Properties predicted by machine learning for real and hypothetical materials (not simulated directly)

When a neutral vacancy on the vanadium sublattice in VMn2Ge (Fm-3m) (under vanadium-rich conditions) is calculated with ML-r²SCAN, the formation energy is 1.3 eV.

We ran ML-r²SCAN on a neutral O vacancy in Sr2ZrGeO6 (Ima2) (O-rich) and found that its formation energy is 4.6 eV.

When a neutral vacancy on the vanadium sublattice in In2VTi (Cmcm) (under vanadium-rich conditions) is calculated with ML-r²SCAN, the formation energy is 1.1 eV.

We ran ML-r²SCAN on a neutral vacancy on the O sublattice in Hf2AcRa3P2O12 (P4mm) (under oxygen-rich conditions) and found that its formation energy is 5.3 eV.

We ran ML-r²SCAN on a neutral vacancy on the Mo sublattice in Mo2WBe3N6 (Cm) (under molybdenum-rich conditions) and found that its formation energy is 3.2 eV.

We ran ML-r²SCAN on a neutral vacancy on the O sublattice in LaNaSi2O6 (Pmn2_1) (under oxygen-rich conditions) and found that its formation energy is 5.8 eV.

When a neutral O vacancy in Be2Sn3O8 (C2/m) (O-rich) is calculated with ML-HSE06, the formation energy is 4.1 eV.

When a neutral vacancy on the O sublattice in LiFeO5As (P2_1/m) (under oxygen-rich conditions) is calculated with ML-r2SCAN+U, the formation energy is 0.6 eV.

We ran ML-r²SCAN on a neutral vacancy on the Ba sublattice in Ga2IrBa (Cmcm) (under barium-rich conditions) and found that its formation energy is 2.9 eV.

We ran ML-r²SCAN on a neutral vacancy on the Pt sublattice in Sn2Pt2ScLa (P-3m1) (under platinum-rich conditions) and found that its formation energy is 2.3 eV.

When a neutral vacancy on the Ge sublattice in Rh2FeGe4 (C2/m) (under germanium-rich conditions) is calculated with ML-r²SCAN, the formation energy is 1.7 eV.

We ran ML-r²SCAN on a neutral vacancy on the Al sublattice in Al4TiC4 (P-3m1) (under aluminum-rich conditions) and found that its formation energy is 3.5 eV.

When a neutral Fe vacancy in Fe5Pt6Al (Cmmm) (Fe-rich) is calculated with ML-r²SCAN, the formation energy is 1.1 eV.

We ran ML-r²SCAN on a neutral vacancy on the N sublattice in MoSc3N4 (C2/m) (under nitrogen-rich conditions) and found that its formation energy is 3.0 eV.

When a neutral vacancy on the Ge sublattice in CuGeO2 (R-3m) (under germanium-rich conditions) is calculated with ML-r2SCAN+U, the formation energy is 0.6 eV.

We ran ML-r²SCAN on a neutral Co vacancy in TiCoGe (Pnma) (Co-rich) and found that its formation energy is 1.1 eV.

We ran ML-r²SCAN on a neutral vacancy on the In sublattice in In2MgO4 (Fd-3m) (under indium-rich conditions) and found that its formation energy is 9.3 eV.

When a neutral vacancy on the Cd sublattice in Cd4Au2Cs (P4_2/mnm) (under cadmium-rich conditions) is calculated with ML-r²SCAN, the formation energy is 0.7 eV.

When a neutral vacancy on the Ru sublattice in Al4Ru5Cr (P4/mmm) (under ruthenium-rich conditions) is calculated with ML-r²SCAN, the formation energy is 1.8 eV.

We ran ML-r²SCAN on a neutral Nb vacancy in In6BNb3 (P21/m) (Nb-rich) and found that its formation energy is 1.7 eV.

We ran ML-r²SCAN on a neutral vacancy on the O sublattice in garnet-type In2Ca3Si3O12 (under oxygen-rich conditions) and found that its formation energy is 5.7 eV.

When a neutral vacancy on the Y sublattice in PtY2 (R-3m) (under yttrium-rich conditions) is calculated with ML-r2SCAN+rVV10, the formation energy is 2.0 eV.

When a neutral N vacancy in LaInAu6N8 (Pbcm) (N-rich) is calculated with ML-r²SCAN, the formation energy is 0.5 eV.

When a neutral Cu vacancy in YCu2 (P63/mmc) (Cu-rich) is calculated with ML-r²SCAN, the formation energy is 0.9 eV.

When a neutral vacancy on the Sr sublattice in Sr4Ba5 (Cmce) (under strontium-rich conditions) is calculated with ML-r2SCAN+rVV10, the formation energy is 0.9 eV.

We ran ML-r²SCAN on a neutral vacancy on the Ge sublattice in Zr2GeC (P6_3/mmc) (under germanium-rich conditions) and found that its formation energy is 2.1 eV.

We ran ML-r²SCAN on a neutral vacancy on the Ca sublattice in BeCaGe (R3) (under calcium-rich conditions) and found that its formation energy is 2.7 eV.

When a neutral vacancy on the Cd sublattice in CdGeP2 (I-42d) (under cadmium-rich conditions) is calculated with ML-r²SCAN, the formation energy is 2.8 eV.

When a neutral vacancy on the N sublattice in Ti5C4N (I4/m) (under nitrogen-rich conditions) is calculated with ML-r²SCAN, the formation energy is 3.0 eV.

We ran ML-r²SCAN on a neutral Ru vacancy in RuPt5 (C2/m) (Ru-rich) and found that its formation energy is 0.8 eV.

We ran ML-r²SCAN on a neutral S vacancy in Cs8Sb2S (Immm) (S-rich) and found that its formation energy is 4.2 eV.

We ran ML-r²SCAN on a neutral vacancy on the O sublattice in K3BaAs2W2O12 (Pn-3m) (under oxygen-rich conditions) and found that its formation energy is 3.1 eV.